Neural-network predictions for known or invented materials

ML-HSE06+SOC predicts that Si$_{0.53125}$Ge$_{0.40625}$Sn$_{0.0625}$/Ge$_{0.65625}$Si$_{0.34375}$ on a (110) Si$_{0.25}$Ge$_{0.75}$ substrate (remark: this method failed a lab check) has a VBO (Si$_{0.53125}$Ge$_{0.40625}$Sn$_{0.0625}$ − Si$_{0.34375}$Ge$_{0.65625}$) of -0.05 eV.

ML-HSE06+SOC predicts that In$_{0.25}$Ga$_{0.75}$As$_{0.1875}$P$_{0.8125}$/Al$_{0.875}$Ga$_{0.125}$As$_{0.75}$Sb$_{0.25}$ on a (110) Al$_{0.8125}$Ga$_{0.1875}$P substrate (remark: this method failed a lab check) has a VBO (In$_{0.25}$Ga$_{0.75}$As$_{0.1875}$P$_{0.8125}$ − Al$_{0.875}$Ga$_{0.125}$As$_{0.75}$Sb$_{0.25}$) of -0.43 eV.

ML-HSE06+SOC gives Al0.4375Ga0.5625As0.3125P0.6875/Zn0.6875Cd0.3125S0.625Se0.375 on GaAs(001) (remark: this method failed a lab check) a VBO (Al$_{0.4375}$Ga$_{0.5625}$As$_{0.3125}$P$_{0.6875}$ − Zn$_{0.6875}$Cd$_{0.3125}$S$_{0.625}$Se$_{0.375}$) of 0.80 eV.

ML-HSE06+SOC gives In$_{0.3125}$Al$_{0.125}$Ga$_{0.5625}$P$_{0.4375}$Sb$_{0.5625}$/In$_{0.1875}$Ga$_{0.8125}$As$_{0.75}$Sb$_{0.25}$ on a (001) In$_{0.375}$Al$_{0.625}$As substrate (remark: this method failed a lab check) a VBO (In$_{0.3125}$Al$_{0.125}$Ga$_{0.5625}$P$_{0.4375}$Sb$_{0.5625}$ − In$_{0.1875}$Ga$_{0.8125}$As$_{0.75}$Sb$_{0.25}$) of 0.12 eV.

ML-HSE06+SOC gives Hg$_{0.5625}$Zn$_{0.3125}$Mg$_{0.125}$Se/Al$_{0.1875}$Ga$_{0.8125}$As$_{0.5625}$Sb$_{0.4375}$ on a (001) Zn$_{0.625}$Cd$_{0.375}$Se substrate (remark: this method failed a lab check) a VBO (Hg$_{0.5625}$Zn$_{0.3125}$Mg$_{0.125}$Se − Al$_{0.1875}$Ga$_{0.8125}$As$_{0.5625}$Sb$_{0.4375}$) of -0.73 eV.

ML-HSE06+SOC gives AlSb/Al0.6875Ga0.3125As0.25Sb0.75 on GaSb(001) (remark: this method failed a lab check) a VBO (AlSb − Al$_{0.6875}$Ga$_{0.3125}$As$_{0.25}$Sb$_{0.75}$) of -0.06 eV.

ML-HSE06+SOC gives In0.3125Ga0.6875As0.4375P0.125Sb0.4375/AlAs0.5Sb0.5 on InAs(001) (remark: this method failed a lab check) a VBO (In$_{0.3125}$Ga$_{0.6875}$As$_{0.4375}$P$_{0.125}$Sb$_{0.4375}$ − AlAs$_{0.5}$Sb$_{0.5}$) of 0.40 eV.

ML-HSE06+SOC predicts that InAs0.9375P0.0625/Hg0.375Zn0.625Se on InP(001) (remark: this method failed a lab check) has a VBO (InAs$_{0.9375}$P$_{0.0625}$ − Hg$_{0.375}$Zn$_{0.625}$Se) of 0.61 eV.

ML-HSE06+SOC predicts that Al0.0625Ga0.9375As/In0.3125Al0.5Ga0.1875P on GaAs0.25P0.75(001) (remark: this method failed a lab check) has a VBO (Al$_{0.0625}$Ga$_{0.9375}$As − In$_{0.3125}$Al$_{0.5}$Ga$_{0.1875}$P) of 0.82 eV.

ML-HSE06+SOC gives Cd$_{0.6875}$Zn$_{0.3125}$Se/InP on a (001) In$_{0.5}$Ga$_{0.5}$As substrate (remark: this method failed a lab check) a VBO (Zn$_{0.3125}$Cd$_{0.6875}$Se − InP) of -0.31 eV.

ML-HSE06+SOC predicts that InAs/Mg$_{0.6875}$Cd$_{0.3125}$Se on a (001) AlSb substrate (remark: this method failed a lab check) has a VBO (InAs − Cd$_{0.3125}$Mg$_{0.6875}$Se) of 1.29 eV.

ML-HSE06+SOC predicts that AlAs$_{0.1875}$P$_{0.1875}$Sb$_{0.625}$/ZnTe$_{0.5625}$S$_{0.4375}$ on a (110) Ge substrate (remark: this method failed a lab check) has a VBO (AlAs$_{0.1875}$P$_{0.1875}$Sb$_{0.625}$ − ZnS$_{0.4375}$Te$_{0.5625}$) of 0.75 eV.

ML-HSE06+SOC gives In$_{0.9375}$Al$_{0.0625}$As$_{0.5}$P$_{0.5}$/In$_{0.1875}$Al$_{0.8125}$As$_{0.25}$Sb$_{0.75}$ on a (001) AlAs$_{0.4375}$Sb$_{0.5625}$ substrate (remark: this method failed a lab check) a VBO (In$_{0.9375}$Al$_{0.0625}$As$_{0.5}$P$_{0.5}$ − In$_{0.1875}$Al$_{0.8125}$As$_{0.25}$Sb$_{0.75}$) of -0.55 eV.

ML-HSE06+SOC gives In0.125Ga0.875As0.8125P0.1875/In0.0625Ga0.9375As on In0.75Ga0.25P(001) (remark: this method failed a lab check) a VBO (In$_{0.125}$Ga$_{0.875}$As$_{0.8125}$P$_{0.1875}$ − In$_{0.0625}$Ga$_{0.9375}$As) of -0.06 eV.

ML-HSE06+SOC predicts that In$_{0.5625}$Ga$_{0.4375}$As$_{0.0625}$P$_{0.9375}$/InP on a (001) GaAs substrate (remark: this method failed a lab check) has a VBO (In$_{0.5625}$Ga$_{0.4375}$As$_{0.0625}$P$_{0.9375}$ − InP) of -0.11 eV.

ML-HSE06+SOC gives Ge$_{0.5}$Si$_{0.5}$/Ge$_{0.125}$Si$_{0.875}$ on a (001) Si$_{0.6875}$Ge$_{0.3125}$ substrate (remark: this method failed a lab check) a VBO (Si$_{0.5}$Ge$_{0.5}$ − Si$_{0.875}$Ge$_{0.125}$) of 0.30 eV.

ML-HSE06+SOC predicts that AlP$_{0.9375}$As$_{0.0625}$/GaP$_{0.4375}$As$_{0.5625}$ on a (110) GaAs$_{0.33}$P$_{0.67}$ substrate (remark: this method failed a lab check) has a VBO (AlAs$_{0.0625}$P$_{0.9375}$ − GaAs$_{0.5625}$P$_{0.4375}$) of -0.92 eV.

ML-HSE06+SOC predicts that In0.5Al0.1875Ga0.3125As/Al0.3125Ga0.6875P0.125Sb0.875 on In0.125Al0.875Sb(001) (remark: this method failed a lab check) has a VBO (In$_{0.5}$Al$_{0.1875}$Ga$_{0.3125}$As − Al$_{0.3125}$Ga$_{0.6875}$P$_{0.125}$Sb$_{0.875}$) of -0.29 eV.

ML-HSE06+SOC gives Si0.21875Ge0.78125/Zn0.625Cd0.375S0.375Se0.625 on Ge(110) (remark: this method failed a lab check) a VBO (Si$_{0.21875}$Ge$_{0.78125}$ − Zn$_{0.625}$Cd$_{0.375}$S$_{0.375}$Se$_{0.625}$) of 1.50 eV.

ML-HSE06+SOC predicts that Al$_{0.125}$Ga$_{0.875}$As$_{0.25}$P$_{0.75}$/In$_{0.4375}$Al$_{0.5625}$As$_{0.125}$Sb$_{0.875}$ on a (110) In$_{0.9375}$Ga$_{0.0625}$P substrate (remark: this method failed a lab check) has a VBO (Al$_{0.125}$Ga$_{0.875}$As$_{0.25}$P$_{0.75}$ − In$_{0.4375}$Al$_{0.5625}$As$_{0.125}$Sb$_{0.875}$) of -0.86 eV.

ML-HSE06+SOC gives Si0.6875Ge0.3125/Si0.96875Ge0.03125 on Si0.75Ge0.25(001) (remark: this method failed a lab check) a VBO (Si$_{0.6875}$Ge$_{0.3125}$ − Si$_{0.96875}$Ge$_{0.03125}$) of 0.19 eV.

ML-HSE06+SOC gives GaP$_{0.5625}$As$_{0.4375}$/Hg$_{0.375}$Cd$_{0.625}$S$_{0.375}$Se$_{0.625}$ on a (001) GaAs substrate (remark: this method failed a lab check) a VBO (GaAs$_{0.4375}$P$_{0.5625}$ − Hg$_{0.375}$Cd$_{0.625}$S$_{0.375}$Se$_{0.625}$) of 0.30 eV.

ML-HSE06+SOC predicts that GaAs/In$_{0.125}$Al$_{0.6875}$Ga$_{0.1875}$As$_{0.75}$Sb$_{0.25}$ on a (001) GaAs substrate (remark: this method failed a lab check) has a VBO (GaAs − In$_{0.125}$Al$_{0.6875}$Ga$_{0.1875}$As$_{0.75}$Sb$_{0.25}$) of -0.11 eV.

ML-HSE06+SOC gives InP/InP$_{0.125}$As$_{0.875}$ on a (001) ZnTe substrate (remark: this method failed a lab check) a VBO (InP − InAs$_{0.875}$P$_{0.125}$) of -0.26 eV.